Machine-learning estimates, not calculations

Within surrogate HSE06, the 0 state of S interstitial in WSe2 (P63/mmc) (bulk 2H) is found to have a migration energy of 1.02 eV.